Estimated by a model fitted to DFT

Within estimated r2SCAN+rVV10, Ir$_4$Si$_5$(001) (P2$_1$/m) grown on AlAs(100) (F$\bar{4}$3m) (remark: this method failed a lab check: work of separation) is found to have a work of separation of 2.41 J/m².
LaOBr(001) (P4/nmm) grown on Sr$_3$V$_2$O$_8$(0001) (R$\bar{3}$m) was studied in estimated r2SCAN+rVV10, where its work of separation equals 0.28 J/m².
Within estimated r2SCAN+rVV10, Cmcm KCuO2(010) on Pbca HfO2(010) is found to have a work of separation of 0.32 J/m².
Within estimated r2SCAN+rVV10, Fm-3m Pb(111) on I4/mcm Hf2Ge(112) is found to have a work of separation of 2.1 J/m².